Estimates for ideal, clean interfaces

At the ML-predicted r2SCAN+rVV10 level, Pt₃Sn(111)/vanadium carbide (110) (rock salt structure) (remark: this method has passed no lab check, and failed one on pairs that react) shows a work of separation (WoS) of 3.69 J/m^2.

At the ML-predicted r2SCAN+rVV10 level, cubic TmMg(100)/hexagonal zirconium diboride (112̄0) shows a work of interfacial separation of 3.45 J/m^2.